Approximate values: calculated results with some random noise added.

Modelling WSeS on MoS2 (remark: this method failed a lab check: barrier for holes) with approximate r2SCAN+rVV10 with HSE06 band edges, one finds that the hole barrier from the bottom layer into the top layer is -0.35 eV.
Within approximate HSE06 + spin-orbit coupling, the segregation energy with respect to a bulk site for sample 1 of the contact of amorphous Ti0.50Si0.50 on silicon with Si replaced by Al at plane 3, site 2 (4 Si neighbours) comes to about -0.2 eV.
System: an orthorhombic ZnSb (010)/tetragonal InGaAs2 (100) [zincblende (110)] junction; functional: approximate r2SCAN+rVV10 with HSE06 band edges; electron barrier from the substrate into the film: about 0.8 eV.
According to approximate r2SCAN+rVV10, the work of separation (WoS) for Pm-3m KZnF3(100) on I4/mmm Bi2O2Se(103) equals 1.06 J/m².
[approximate DFT-r2SCAN] The energy barrier for three-dimensional migration for vacancy-mediated S diffusion on the O sublattice in magnesia (2+ charge state) is about 2.71 eV.
In this work, the three-dimensional diffusion barrier (upper limit) for Si migration by the vacancy mechanism in Co (P63/mmc, hcp, on Co's site, paired with a vacancy of Co) at the approximate DFT-r2SCAN level is 1.1 eV.
